Ho4Ir7Ge6 (space group Im-3m) by ML-r2SCAN meta-GGA → ρ_0λ product 28.9 ×10⁻¹⁶ Ω m²
YZr5Zn6In2P (space group P-3m1) by ML-r2SCAN meta-GGA → ρ_0λ product 32.1 ×10⁻¹⁶ Ω m²
Ca6Al2In (space group Immm) by ML-r2SCAN meta-GGA → ρ_0λ product 36.4 ×10⁻¹⁶ Ω m²
Ba2MgPt3As4 (space group P-4m2) by ML-r2SCAN meta-GGA → ρ_0λ product 24.3 ×10⁻¹⁶ Ω m²